Estimated by a model fitted to DFT

At the estimated r2SCAN+rVV10 level, R-3c GaF3(10-14) on Pnma P2O5(100) shows a work of separation of 0.56 J/m².